Estimates for ideal, clean interfaces

Q: What does surrogate r2SCAN+rVV10 give for a P4/nmm zirconium silicon sulfide (001)/Pm-3m scandium trialuminide (100) junction?
A: The W_sep is 1.3 J/m².

Task: estimate the surrogate r2SCAN+rVV10 result for a Pnma beryllium aluminate (100)/Fm-3m potassium sulfide (111) junction.
Answer: W_sep 1.4 J/m²